Estimated by a model fitted to DFT

Compound	Theory	Remark	Work of separation [J/m²]
Pbam Ti9Se2(010) on P21/c ZrO2(11-1)	ML-estimated r²SCAN+rVV10	this method failed a lab check: work of separation	2.12
Fm-3m Pd(100) on Pm-3m LiTl(110)	ML-estimated r²SCAN+rVV10	-	3.01
ZnCO₃(101̄4) (R3̄c) on CuBS₂(110) (I4̄2d)	ML-estimated r²SCAN+rVV10	-	0.56
SrMg(100) (Pm3̄m) on BPO₄(100) (I4̄)	ML-estimated r²SCAN+rVV10	this method failed a lab check: work of separation	1.06
YH₂(111) (Fm3̄m) on Ho(0001) (P6₃/mmc)	ML-estimated r²SCAN+rVV10	-	2.06
RuO₂(100) (P4₂/mnm) on HfO₂(100) (P4₂/nmc)	ML-estimated r²SCAN+rVV10	this method failed a lab check: work of separation	1.61
P6/mmm ScB2(0001) on R-3m PtCoO2(01-12)	ML-estimated r²SCAN+rVV10	-	4.41
CaWO₄(112) (I4₁/a) on SiO₂(110) (I4̄2d)	ML-estimated r²SCAN+rVV10	-	1.75
Nb₃S₄(101̄0) (P6₃/m) on TaTe₄(100) (P4/mcc)	ML-estimated r²SCAN+rVV10	-	1.01
SiGe(110) (F4̄3m) on Mg₂Sn(110) (Fm3̄m)	ML-estimated r²SCAN+rVV10	-	1.43
P63/mmc MoTe2(0001) on Cmcm SnSe(010)	ML-estimated r²SCAN+rVV10	-	0.4
YB₂(101̄1)–Ti(0001) interface	ML-estimated r²SCAN+rVV10	this method has passed no lab check, and failed one on pairs that react	3.48
MoSi₂(101) (I4/mmm) on Pd₃S(111) (Cmcm)	ML-estimated r²SCAN+rVV10	-	3.59
SrSb₂O₆(101̄2) (P3̄1m) on Sr₂ZnN₂(001) (I4/mmm)	ML-estimated r²SCAN+rVV10	-	1.37
ZrN(001)–Cr(110) interface	ML-estimated r²SCAN+rVV10	this method has passed no lab check, and failed one on pairs that react	2.63
Mo₃Ga(110) (Pm3̄n) on ScPd₃(110) (Pm3̄m)	ML-estimated r²SCAN+rVV10	-	4.5